Estimated by a model fitted to DFT

## tetragonal In(001) covered by cubic LaSb(100)
estimated r²SCAN+rVV10 results
interfacial work of separation: 0.91 J m⁻²

## orthorhombic LaGaO₃(100) covered by cubic MgAu(110)
estimated r²SCAN+rVV10 results
remark: this method failed a lab check: work of separation
interfacial work of separation: 1.53 J m⁻²

## tetragonal MgGeAs₂(100) covered by cubic AlP(110)
estimated r²SCAN+rVV10 results
interfacial work of separation: 1 J m⁻²

## tetragonal AgInS₂(110) covered by cubic Ge(111)
estimated r²SCAN+rVV10 results
interfacial work of separation: 1.14 J m⁻²

## hexagonal GaN(112̄0) covered by hexagonal Ho(101̄0)
estimated r²SCAN+rVV10 results
remark: this method failed a lab check: work of separation
interfacial work of separation: 2.96 J m⁻²

## tetragonal ZnP₂(001) covered by orthorhombic Mo₂C(111)
estimated r²SCAN+rVV10 results
remark: this method failed a lab check: work of separation
interfacial work of separation: 2.41 J m⁻²

## hexagonal BaNiO₃(101̄0) covered by tetragonal K₂HgO₂(110)
estimated r²SCAN+rVV10 results
interfacial work of separation: 0.51 J m⁻²

## Fm-3m LaMg3(110) on Cmcm TiSi2(021)
estimated r²SCAN+rVV10 results
interfacial work of separation: 2.37 J m⁻²

## I4/mmm ZrH2(101) on Fm-3m ErSb(100)
estimated r²SCAN+rVV10 results
interfacial work of separation: 1.49 J m⁻²

## cubic CoCr₂O₄(110) covered by cubic InP(110)
estimated r²SCAN+rVV10 results
interfacial work of separation: 1.22 J m⁻²

## trigonal CaI₂(0001) covered by rhombohedral Ba₂BiSbO₆(0001)
estimated r²SCAN+rVV10 results
interfacial work of separation: 0.23 J m⁻²

## trigonal BaMg₂Bi₂(101̄1) covered by trigonal Li₂ZrF₆(101̄0)
estimated r²SCAN+rVV10 results
interfacial work of separation: 0.39 J m⁻²

## hexagonal TaGe₂(101̄1) covered by orthorhombic Nb₂C(100)
estimated r²SCAN+rVV10 results
interfacial work of separation: 4.03 J m⁻²

## cubic InAs(100) covered by cubic Rb₂Te(110)
estimated r²SCAN+rVV10 results
interfacial work of separation: 0.47 J m⁻²

## Fd-3m LaRu2(110) on Ama2 Sr2GeSe4(010)
estimated r²SCAN+rVV10 results
remark: this method failed a lab check: work of separation
interfacial work of separation: 1.36 J m⁻²

## orthorhombic BaZnF₄(010) covered by orthorhombic CaAg(010)
estimated r²SCAN+rVV10 results
remark: this method failed a lab check: work of separation
interfacial work of separation: 0.62 J m⁻²

## Fm-3m ScB12(100) on R-3m CaCN2(01-12)
estimated r²SCAN+rVV10 results
remark: this method failed a lab check: work of separation
interfacial work of separation: 1.14 J m⁻²

## tetragonal HfO₂(001) covered by cubic HfC(100)
estimated r²SCAN+rVV10 results
remark: this method failed a lab check: work of separation
interfacial work of separation: 1.86 J m⁻²

## hexagonal MoP(0001) covered by trigonal Ta₂C(011̄1)
estimated r²SCAN+rVV10 results
interfacial work of separation: 5.44 J m⁻²

## orthorhombic ScAlN₂(110) [wurtzite (10-10)] covered by cubic Mo(110)
estimated r²SCAN+rVV10 results
remark: this method failed a lab check: work of separation
interfacial work of separation: 2.45 J m⁻²

## Fm-3m Cu(110) on Cmcm ZrSi(111)
estimated r²SCAN+rVV10 results
interfacial work of separation: 2.86 J m⁻²

## hexagonal Co(0001) covered by cubic ZrRu(111)
estimated r²SCAN+rVV10 results
interfacial work of separation: 4.01 J m⁻²

## trigonal MgAl₂C₂(0001) covered by cubic Ge(100)
estimated r²SCAN+rVV10 results
interfacial work of separation: 1.2 J m⁻²

## orthorhombic BaPd(010) covered by hexagonal Pd₂Si(112̄1)
estimated r²SCAN+rVV10 results
interfacial work of separation: 1.8 J m⁻²

## orthorhombic GdScO₃(001) covered by orthorhombic PtSi(101)
estimated r²SCAN+rVV10 results
remark: this method failed a lab check: work of separation
interfacial work of separation: 1.6 J m⁻²

## C(111) (diamond structure)/Be(0001) interface
estimated r²SCAN+rVV10 results
remark: this method failed its lab check
interfacial work of separation: 0.95 J m⁻²

## cubic FeSi(100) covered by tetragonal Ba₃TiS₅(001)
estimated r²SCAN+rVV10 results
interfacial work of separation: 1.02 J m⁻²

## monoclinic Ta₂O₅(111) covered by orthorhombic CaCl₂(110)
estimated r²SCAN+rVV10 results
interfacial work of separation: 0.62 J m⁻²

## hexagonal CoSn(101̄0) covered by cubic TiRu(110)
estimated r²SCAN+rVV10 results
interfacial work of separation: 3.68 J m⁻²

## monoclinic V₂O₅(001) covered by hexagonal Be(101̄0)
estimated r²SCAN+rVV10 results
remark: this method failed a lab check: work of separation
interfacial work of separation: 1.93 J m⁻²

## hexagonal MoN(112̄0) covered by cubic ThRh₃(111)
estimated r²SCAN+rVV10 results
interfacial work of separation: 4.13 J m⁻²

## P42/n Hf3Ge(100) on Pm-3m ErMg(100)
estimated r²SCAN+rVV10 results
interfacial work of separation: 2.91 J m⁻²